Properties predicted by machine learning for materials that may not exist (not calculations).

ML-r2SCAN gives the (11-22) Sr₆Mg₃Zr₃Ga₄Se₆S₁₅ surface (P312, No. 149) an ionization potential (IP) of 5.4 eV.
ML-r2SCAN+rVV10 predicts that the (110) CsLaHgTe₃ surface (Cmcm, No. 63) has an ionization potential (IP) of 4.3 eV.
ML-r2SCAN+rVV10 predicts that the (10-10) Ba₂CaBi₂ surface (P-3m1, No. 164) has an ionization potential (IP) of 2.8 eV.
ML-r2SCAN predicts that the (010) Li₃Ta₂Ag₃Sb₈Ir₈O₃₂ surface (P-1, No. 2) has an ionization potential (IP) of 4.3 eV.
ML-r2SCAN+rVV10 predicts that the (010) ordered Mg₀.₅Hg₀.₂₅Cd₀.₂₅S surface (Pmn2₁, No. 31) has an ionization potential (IP) of 6.6 eV.
ML-r2SCAN predicts that the (111) Nd₂PtVO₆ surface (C2/m, No. 12) (remark: 4f levels left out) has an ionization potential (IP) of 4.8 eV.
ML-r2SCAN predicts that the (001) Fe₂Ge₁₁Te₂S₁₈O₄ surface (P-1, No. 2) has an ionization potential (IP) of 5.4 eV.
ML-r2SCAN+rVV10 gives the (01-12) AgInS₂ surface (R-3m, No. 166) an ionization potential (IP) of 5.9 eV.
ML-r2SCAN gives the (100) BeSeO₄ surface (I-4, No. 82) an ionization potential (IP) of 9.2 eV.
ML-r2SCAN gives the (100) surface of Cs2Sn2Pt2O7 (P-1) an ionization potential (IP) of 2.8 eV.
ML-r2SCAN predicts that the (221) surface of Al4In2Ge3O15 (P-43m) has an ionization potential (IP) of 7.0 eV.
ML-r2SCAN+U predicts that the (20-1) Sr₂NiPoO₆ surface (C2/m, No. 12) has an ionization potential (IP) of 5.1 eV.
ML-r2SCAN predicts that the (010) surface of Cu2CdGeS4 (Pc) has an ionization potential (IP) of 5.2 eV.
ML-r2SCAN predicts that the (20-21) CaAs₂O₆ surface (P-31m, No. 162) has an ionization potential (IP) of 7.3 eV.
ML-r2SCAN+U predicts that the (100) Tc₅O₈ surface (C2/m, No. 12) has an ionization potential (IP) of 5.2 eV.
ML-r2SCAN gives the (10-1) surface of Li2Fe(CO3)2 (P21/c) an ionization potential (IP) of 3.9 eV.
ML-r2SCAN gives the (22-1) BaBe(AsO₄)F surface (Cc, No. 9) an ionization potential (IP) of 7.0 eV.
ML-r2SCAN gives the (110) Rb₂LiYSb₂ surface (Ibam, No. 72) an ionization potential (IP) of 2.9 eV.
ML-r2SCAN gives the (001) surface of Sr5Cr2C7 (P4122) an ionization potential (IP) of 2.0 eV.
ML-r2SCAN predicts that the (01-12) ThCdAsN surface (R-3m, No. 166) has an ionization potential (IP) of 4.1 eV.
ML-r2SCAN predicts that the (1-10) ordered In₀.₂₅Al₁.₇₅Te₄O₁₁ surface (P1, No. 1) has an ionization potential (IP) of 6.1 eV.
ML-r2SCAN gives the (001) In₂P₂S surface (I-4m2, No. 119) an ionization potential (IP) of 5.6 eV.
ML-r2SCAN+rVV10 gives the (010) Ca₂SnPF₃ surface (Ima2, No. 46) an ionization potential (IP) of 4.0 eV.
ML-r2SCAN+rVV10 predicts that the (201) surface of Na8As2S (C2/m) has an ionization potential (IP) of 2.6 eV.